ML-r2SCAN gives O5 Sb2 (#8) a max. shear d coefficient of 6.9 pC/N.

ML-r2SCAN gives As4 Ca1 Ge2 Sr1 (#7) a max. shear d coefficient of 37 pC/N.

ML-r2SCAN gives Cu2 Mg1 S1 Se3 Si1 (#8) a max. shear d coefficient of 5.6 pC/N.

ML-r²SCAN+rVV10 and r²SCAN gives Hg3 I8 Rb2 (#8) a max. shear d coefficient of 26.4 pC/N.